# A fitted model's guesses

At the ML-hybrid DFT (HSE06) level, Zr on Mg's site in MgZn2N2 in P-3m1 (remark: further charges may be stable) shows a (+1/0) defect level above the top of the valence band of 1.47 eV.
According to ML-DD-RSH-CAM, a vacancy on the S sublattice in Te4S3O9 in R-3c, rhombohedral (remark: further charges may be stable) has a (+1/0) defect level above the top of the valence band of 1.43 eV.
At the ML-r²SCAN with HSE06 band edges level, Ge on Ag's site in Ag8GeS6 in Pna21 (remark: further charges may be stable) shows a (+1/0) defect level above the top of the valence band of 1.43 eV.
According to ML-DD-RSH-CAM, H in an interstitial position in Sb2Te2Se in R-3m, rhombohedral (remark: further charges may be stable) has a (+1/0) defect level above the top of the valence band of 0.29 eV.